Estimated by a model fitted to DFT

- orthorhombic zirconium digermanide (010)/hexagonal lanthanum(0001) junction: ML-r²SCAN+rVV10 work of separation W_sep 3.1 J/m²
- rhombohedral PdCoO2(0001)/cubic ruthenium aluminide (111) junction: ML-r²SCAN+rVV10 work of separation W_sep 5 J/m²
- tetragonal strontium molybdate (112)/orthorhombic Ag2BaSnSe4(001) junction: ML-r²SCAN+rVV10 work of separation W_sep 0.7 J/m²
- tetragonal hafnium dihydride (101)/cubic HfW2(100) junction: ML-r²SCAN+rVV10 work of separation W_sep 3.2 J/m²
- rhombohedral lithium cobalt oxide (10-14)/orthorhombic dicalcium stannide (001) junction: ML-r²SCAN+rVV10 work of separation W_sep 1.3 J/m²
- tetragonal thorium oxyselenide (001)/rhombohedral NaHoS2(10-14) junction: ML-r²SCAN+rVV10 work of separation W_sep 0.6 J/m²
- cubic aluminum(111)/cubic ScPt3(110) junction: ML-r²SCAN+rVV10 work of separation W_sep 4.6 J/m²
- trigonal ditantalum nitride (10-10)/tetragonal CuBS2(101) junction: ML-r²SCAN+rVV10 (remark: this method failed a lab check: work of separation) work of separation W_sep 2.8 J/m²
- cubic cobalt(100)/cubic indium antimonide (110) junction: ML-r²SCAN+rVV10 (remark: this method failed a lab check: work of separation) work of separation W_sep 2.1 J/m²
- cubic scandium nitride (100)/trigonal magnesium iodide (0001) junction: ML-r²SCAN+rVV10 work of separation W_sep 0.3 J/m²
- hexagonal ruthenium(10-11)/hexagonal lithium phosphide (0001) junction: ML-r²SCAN+rVV10 (remark: this method failed a lab check: work of separation) work of separation W_sep 2 J/m²
- hexagonal ruthenium(10-10)/orthorhombic LaAsTe(100) junction: ML-r²SCAN+rVV10 (remark: this method failed a lab check: work of separation) work of separation W_sep 2.4 J/m²